Machine-learned estimates follow: all values approximate what the named method would give, and none is a calculation or measurement. Some random noise has been added.

According to surrogate HSE06, the total binding energy (fully separated minus clustered, neutral charge states throughout) for a cluster of one Ga and one Zn substituted next to a vacancy in diamond-cubic germanium (Fd-3m, No. 227) equals 1.26 eV.
The surrogate HSE06 prediction for the total complex binding energy (summed formation energies of the neutral constituents minus that of the neutral cluster) of a monovacancy with two Se and one C substituted in its first shell in diamond-cubic Ge (No. 227) is about 4.7 eV.
We consider the (Nb(Si) + B(Si)) complex in diamond cubic Si (Fd-3m, no. 227), for which the surrogate HSE06 binding energy (positive if they attract) (between neutral defects) is 1.8 eV.
System: the W(i)-Pt(Si) complex in diamond cubic Si; functional: surrogate HSE06; binding energy (positive if they attract) (between neutral defects): about 1.8 eV.
Using surrogate HSE06, we find that the trapping energy (energy released when the neutral cluster binds one more neutral interstitial) for a single O interstitial trapped by the vacancy-centred As3V cluster in diamond cubic Si (Fd-3m) is 1.7 eV.
The surrogate HSE06 result for the interstitial detachment energy (cost of moving the added interstitial far from the cluster, all species neutral) of the defect in germanium made by adding interstitial C to the Be3V complex is about 4.0 eV.
The incremental binding energy (separate cluster and interstitial minus the combined complex, all neutral) that surrogate HSE06 assigns to the Nb interstitial held at a vacancy decorated with one Sb on adjacent substitutional sites in diamond cubic Si (Fd-3m) is 2.51 eV.
Entry for a pair made of a calcium-for-silicon substitution and an interstitial zinc atom (Ca<sub>Si</sub>–Zn<sub>i</sub>) in zinc-blende Si<sub>0.5</sub>Ge<sub>0.5</sub> (an ordered alloy): surrogate HSE06 binding energy of the complex for neutral pair from neutral constituents (isolated defects minus complex) = 2.8 eV.
For a system consisting of a single Sn2GaV defect in diamond-cubic germanium (Fd-3m) (remark: all defects neutral), the surrogate HSE06 total vacancy-dopant binding energy is 2.00 eV.
